Machine-learning estimates:

ML-r2SCAN run on TiGa2 [P6_222, hexagonal] finished: average linear thermal expansion coefficient at 300 K = 13 ×10⁻⁶ K⁻¹
ML-r2SCAN run on Li4Al4Fe10Cu2Mo [R-3m, rhombohedral] finished: bulk modulus B = 106 GPa
ML-r2SCAN run on weberite-type cadmium pyroantimonate, neutral V(O), O-rich finished: E_f = 3.2 eV
ML-r2SCAN run on antiperovskite Y3AlC, single Al ↔ Y site swap, charge: 0 finished: formation energy of a pair of neighbouring anti-site defects = 4.8 eV
ML-r2SCAN run on BaIr5 [P6/mmm, hexagonal], (0001) face finished: electron work function = 2.6 eV
ML-r2SCAN run on Pb3Sn in contact with Al2O3 (remark: a learned potential made the glass; this method failed a lab check) finished: metal gate effective work function = 4.1 eV
ML-r2SCAN run on amorphous Si0.83Ba0.17O1.83 (remark: a learned potential made the glass) finished: ε(0) = 6.0
ML-r2SCAN+rVV10 run on R-3m TlErS2(0001) on P3221 SiO2(01-11) (remark: this method failed a lab check) finished: work of separation = 0.5 J m-2
ML-r2SCAN+rVV10 run on C9H18I4O2 [P-1] finished: formation energy from the elements = -0.2 eV/atom
ML-r2SCAN+rVV10 with HSE06 band edges run on P4_2/mnm SnO2(100) contacted by I4/mmm VNi3(001) (remark: this method failed a lab check) finished: barrier height ΦBn = -0.4 eV
ML-r2SCAN run on LaF3 [P63/mmc], (0001) surface, from the bulk band edges finished: ionization potential = 9.0 eV
ML-r2SCAN run on Mg3GeZn2 [Cmmm, orthorhombic] finished: ħω_p = 7.8 eV
ML-r2SCAN+rVV10 run on K12Rb2HgSe8 [Iba2, orthorhombic], temperature: 300 finished: isotopically pure average lattice thermal conductivity at 300 K (r2SCAN, BTE) = 0.5 W/m-K
ML-r2SCAN+rVV10 run on CsAgCl4 [P-1, triclinic] finished: predicted Eg = 1.1 eV
ML-r2SCAN run on Y2Cu2Sc3 [C2/m, monoclinic] finished: bulk modulus B = 62 GPa
ML-HSE06 run on C12H24Cl2TaN4O18Sr2 [P-1, triclinic] finished: predicted Eg = 3.1 eV